The following values are all machine-learning estimates of the named functional's results, rather than calculations or measurements. Some random noise has been added.

Within ML-predicted HSE06, the total binding energy (fully separated minus clustered, neutral charge states throughout) for a vacancy decorated with one Se and one Al on adjacent substitutional sites in germanium comes to 3.06 eV.
The ML-predicted HSE06 result for the binding energy of a complex of B occupying one Si site and substitutional Se on the Si site at nearest-neighbour separation in SiGe, ordered as zinc blende (the real alloy is random) (remark: all defects neutral) is about 1.39 eV.
[ML-predicted HSE06] The binding energy for an interstitial Ru atom directly beside the Se-on-As substitution in BAs (F-43m) (remark: all defects neutral) is 0.6 eV.
The ML-predicted r2SCAN value of the segregation energy (dopant energy at the best interface site minus that inside the semiconductor) for a single Sn atom replacing Si at the boundary between Si(001) and a film of HfGe (remark: an idealized interface) is -0.9 eV.
Based on ML-predicted r2SCAN, the segregation energy (dopant energy at the best interface site minus that inside the semiconductor) for a single Be atom replacing Ge at the interface of Ge(110) with an overlayer of NiSi (MnP type) (remark: an idealized interface) is estimated at -0.77 eV.
For Ag(001) bonded to TaSi2(0001) (C40 structure) with 1.2e15 S atoms per square centimetre in between (remark: not checked against measurements), the relaxed work of separation (impurity left on the energetically preferred surface) at the ML-predicted r2SCAN level of theory is 0.7 J/m².
Evaluating the energy of segregation (dopant at the optimal interface site minus dopant in the semiconductor) for an interface between Ta2C and Si(001) containing Sb on a host lattice site (remark: an idealized interface) with ML-predicted r2SCAN gives about -0.8 eV.
The ML-predicted HSE06 result for the pair binding energy (neutral charge states, negative if unbound) of a pair of adjacent defects in SiGe, ordered as zinc blende (the real alloy is random) comprising an extra Ru atom between lattice sites and Al on the Si sublattice is 1.3 eV.
Going by ML-predicted HSE06, the neutral-pair binding energy for the 1NN complex of the Na-on-Ge substitution with the Nb_i defect in Ge should be 2.84 eV.
The value we adopt for the ML-predicted r2SCAN segregation energy (negative when the best interface site is more stable than a site inside the semiconductor) of B on a host lattice site in the interfacial region of Li/Ge(110) (remark: an idealized interface) is -1.0 eV.
The ML-predicted HSE06 interstitial trapping energy for an interstitial H atom trapped by a single Be3V defect in germanium (remark: all defects neutral) is 2.00 eV.
According to ML-predicted r2SCAN+rVV10, the interfacial work of separation (both surfaces relaxed, impurity retained by the one that binds it more strongly) for an overlayer of Pd(111) on CrB-type VB(111) with B at 0.19 monolayer coverage at the buried interface (remark: this method has passed no lab check, and failed one on pairs that react) equals about 3.79 J/m².
For the Pb (fcc)/Si(110) interface with one In atom in place of a host Si atom (remark: an idealized interface), ML-predicted r2SCAN gives the interfacial segregation energy as about -1.99 eV.
Property: segregation energy; system: a single Sc interstitial at the boundary between SiGe(001) and a film of ZrSi2 (remark: an idealized interface); ML-predicted r2SCAN value: -2.3 eV.
For the interface segregation energy (lowest-energy interface site minus semiconductor bulk site) of one Mg atom in place of a host Si atom at the Si(110) face beneath a layer of Nb3Pt (remark: an idealized interface), ML-predicted r2SCAN yields -2.7 eV.
